Surrogate-model predictions

Task: estimate the surrogate r2SCAN+rVV10 result for a film of hexagonal Co(0001) on NbB₂(10-11).
Answer: ideal work of separation 4.2 J/m²

Q: What does surrogate r2SCAN+rVV10 give for a film of Ti₅Si₃(0001) on Dy(0001)?
A: The ideal work of separation is 2.98 J/m².

Task: estimate the surrogate r2SCAN+rVV10 result for a film of TiIr₃(110) on Cu(111).
Answer: ideal work of separation 3.88 J/m²

Task: estimate the surrogate r2SCAN+rVV10 result for a film of Ga(001) on LiO(10-12) (remark: this method failed a lab check: work of separation).
Answer: ideal work of separation 1.18 J/m²

Task: estimate the surrogate r2SCAN+rVV10 result for a film of Ti₃AlC₂(0001) on La₂BiO₂(103).
Answer: ideal work of separation 2.48 J/m²

Q: What does surrogate r2SCAN+rVV10 give for a film of ScRh₃(100) on Cu₂HgGeS₄(001) (remark: this method failed a lab check: work of separation)?
A: The ideal work of separation is 2.73 J/m².

Q: What does surrogate r2SCAN+rVV10 give for a film of NbP(001) on Sr₃SiO(010) (remark: this method failed a lab check: work of separation)?
A: The ideal work of separation is 1.46 J/m².

Q: What does surrogate r2SCAN+rVV10 give for P6/mmm ThIr5(0001) on Pnma Fe3C(010)?
A: The ideal work of separation is 5.9 J/m².

Q: What does surrogate r2SCAN+rVV10 give for a film of RbLuSe₂(0001) on ZrCl₂(0001)?
A: The ideal work of separation is 0.17 J/m².

Task: estimate the surrogate r2SCAN+rVV10 result for Fm-3m Pt(110) on I4/m Ga2Te5(100) (remark: this method failed a lab check: work of separation).
Answer: ideal work of separation 2.34 J/m²

Q: What does surrogate r2SCAN+rVV10 give for a film of AlInP₂(001) [zincblende (100)] on OsAl₂(110)?
A: The ideal work of separation is 1.65 J/m².

Task: estimate the surrogate r2SCAN+rVV10 result for a film of Na(110) on PdAs₂(100).
Answer: ideal work of separation 1.49 J/m²

Task: estimate the surrogate r2SCAN+rVV10 result for a film of Na₂Te(110) on cubic SrZrO₃(110).
Answer: ideal work of separation 0.92 J/m²

Task: estimate the surrogate r2SCAN+rVV10 result for Pnnm CaCl2(010) on R-3m BaGeF6(10-10).
Answer: ideal work of separation 0.33 J/m²

Q: What does surrogate r2SCAN+rVV10 give for a film of TiRu(111) on NiB(110)?
A: The ideal work of separation is 4.82 J/m².

Task: estimate the surrogate r2SCAN+rVV10 result for a film of CuCl(110) on YCrO₃(100).
Answer: ideal work of separation 1.13 J/m²

Task: estimate the surrogate r2SCAN+rVV10 result for a film of B₆O(01-12) on TiO₂(112) (I4₁/amd).
Answer: ideal work of separation 2.44 J/m²

Q: What does surrogate r2SCAN+rVV10 give for a film of BaMg₂P₂(10-11) on CsF(100)?
A: The ideal work of separation is 0.65 J/m².

Q: What does surrogate r2SCAN+rVV10 give for a film of Cs₂HgO₂(001) on SrTe(100)?
A: The ideal work of separation is 0.19 J/m².

Task: estimate the surrogate r2SCAN+rVV10 result for a film of AlP(110) on Co₃O₄(110).
Answer: ideal work of separation 2.72 J/m²

Q: What does surrogate r2SCAN+rVV10 give for P63/mmc Ti2AlN(10-10) on Pnnm CaBr2(100) (remark: this method failed a lab check: work of separation)?
A: The ideal work of separation is 0.45 J/m².

Task: estimate the surrogate r2SCAN+rVV10 result for a film of Cu(110) on Zn₃Mo₂O₉(001) (remark: this method failed a lab check: work of separation).
Answer: ideal work of separation 1.2 J/m²

Q: What does surrogate r2SCAN+rVV10 give for a film of KAs(001) on SiC₂N₄(100)?
A: The ideal work of separation is 0.98 J/m².

Task: estimate the surrogate r2SCAN+rVV10 result for the YF₃(010)–Ti(0001) interface (remark: this method failed a lab check: a work of adhesion's change between two substrates).
Answer: ideal work of separation 0.93 J/m²

Task: estimate the surrogate r2SCAN+rVV10 result for P4/mmm CoPt(101) on Im-3m Ta(100).
Answer: ideal work of separation 4.75 J/m²

Task: estimate the surrogate r2SCAN+rVV10 result for a film of RuO₂(101) on Nb₃Se₄(11-20).
Answer: ideal work of separation 1.23 J/m²

Task: estimate the surrogate r2SCAN+rVV10 result for a film of Pd₄Se(100) on AlGaN₂(100) [wurtzite (11-20)] (remark: this method failed a lab check: work of separation).
Answer: ideal work of separation 2.56 J/m²

Q: What does surrogate r2SCAN+rVV10 give for P6/mmm ThIr5(0001) on Cmcm HfGe2(010)?
A: The ideal work of separation is 4.88 J/m².

Task: estimate the surrogate r2SCAN+rVV10 result for a film of Ti₃AlN(110) on fcc Co(100).
Answer: ideal work of separation 4.59 J/m²

Q: What does surrogate r2SCAN+rVV10 give for Immm CsS(101) on P42/mnm ZnF2(100)?
A: The ideal work of separation is 0.38 J/m².

Q: What does surrogate r2SCAN+rVV10 give for a film of YRh₂(111) on Rb₂S(111) (remark: this method failed a lab check: work of separation)?
A: The ideal work of separation is 1.28 J/m².

Task: estimate the surrogate r2SCAN+rVV10 result for a film of Nb₂Se(001) on Tc(0001).
Answer: ideal work of separation 2.43 J/m²